Estimated by a model fitted to DFT

1. La(100) (Fm-3m)/YCu<sub>5</sub>(10-10) (P6/mmm) stack: ML-r²SCAN+rVV10 work of separation 2.39 J/m²
2. CoPt(001) (P4/mmm)/NbTe<sub>2</sub>(20-1) (C2/m) stack: ML-r²SCAN+rVV10 work of separation 1.64 J/m²
3. TmMg(100) (Pm-3m)/Si<sub>2</sub>N<sub>2</sub>O(110) (Cmc2<sub>1</sub>) stack: ML-r²SCAN+rVV10 (remark: this method failed a lab check: work of separation) work of separation 2.91 J/m²
4. Cmcm YSi(010) on Fm-3m Co2FeAl(110): ML-r²SCAN+rVV10 work of separation 2.53 J/m²
5. Mo<sub>3</sub>Al<sub>2</sub>C(100) (P4<sub>1</sub>32)/HfGeO<sub>4</sub>(001) (I4<sub>1</sub>/a) stack: ML-r²SCAN+rVV10 (remark: this method failed a lab check: work of separation) work of separation 2.12 J/m²
6. Nb<sub>3</sub>Sn(100) (Pm-3n)/Ni<sub>3</sub>Sn<sub>4</sub>(100) (C2/m) stack: ML-r²SCAN+rVV10 work of separation 3.58 J/m²
7. P63/mcm Nb5N6(10-10) on P21212 Pd7Se4(100): ML-r²SCAN+rVV10 work of separation 2.96 J/m²
8. Pm-3m PrB6(111) on P312 SrGeTeO6(0001): ML-r²SCAN+rVV10 (remark: this method failed a lab check: work of separation) work of separation 0.64 J/m²
9. LaNi<sub>2</sub>(100) (Fd-3m)/In(101) (I4/mmm) stack: ML-r²SCAN+rVV10 work of separation 2.36 J/m²
10. P-3m1 TiSe2(0001) on Pm-3m LaPb3(111): ML-r²SCAN+rVV10 work of separation 0.8 J/m²
11. Tc(10-10) (P6<sub>3</sub>/mmc)/Ag<sub>2</sub>BaS<sub>2</sub>(0001) (P-3m1) stack: ML-r²SCAN+rVV10 (remark: this method failed a lab check: work of separation) work of separation 1.79 J/m²
12. Zr<sub>5</sub>Al<sub>3</sub>C(10-11) (P6<sub>3</sub>/mcm)/Ca<sub>2</sub>PI(10-14) (R-3m) stack: ML-r²SCAN+rVV10 (remark: this method failed a lab check: work of separation) work of separation 1.33 J/m²
13. Cmcm ZrSi2(010) on P42/ncm AuBr(001): ML-r²SCAN+rVV10 (remark: this method failed a lab check: work of separation) work of separation 1.63 J/m²
14. VN(100) (Fm-3m)/HfS<sub>3</sub>(001) (P2<sub>1</sub>/m) stack: ML-r²SCAN+rVV10 (remark: this method failed a lab check: work of separation) work of separation 0.69 J/m²
15. CaAg(010) (Cmcm)/ZnF<sub>2</sub>(100) (P4<sub>2</sub>/mnm) stack: ML-r²SCAN+rVV10 (remark: this method failed a lab check: work of separation) work of separation 1.55 J/m²
16. IrGe(001) (Pnma)/Al<sub>4</sub>CO<sub>4</sub>(010) (Cmc2<sub>1</sub>) stack: ML-r²SCAN+rVV10 (remark: this method failed a lab check: work of separation) work of separation 0.95 J/m²